crystal; theory; remark; effective work function (EWF) [eV]
Hf₃In on HfO₂; ML-r2SCAN meta-GGA; "a learned potential made the glass; this method failed a lab check"; 3.5
Cd3Rh on amorphous ZrO2 with 2 O/nm² between them; ML-r2SCAN meta-GGA; "a learned potential made the glass; this method failed a lab check"; 4.5
Pt3Sc on amorphous HfSiO4 with 7 O/nm² between them; ML-r2SCAN meta-GGA; "a learned potential made the glass; this method failed a lab check"; 5.6
Zr₃Pt on ZrO₂; ML-r2SCAN meta-GGA; "a learned potential made the glass; this method failed a lab check"; 3.7
BiNb on Al₂O₃; ML-r2SCAN meta-GGA; "a learned potential made the glass; this method failed a lab check"; 4.4
crystalline Ti₃Ir on HfSiO₄; ML-r2SCAN meta-GGA; "a learned potential made the glass; this method failed a lab check"; 4.0
PbAg on Al₂O₃; ML-r2SCAN meta-GGA; "a learned potential made the glass; this method failed a lab check"; 4.0
crystalline Zn₃Nb on HfSiO₄, with 4.5 O/nm² at the interface; ML-r2SCAN meta-GGA; "a learned potential made the glass; this method failed a lab check"; 4.7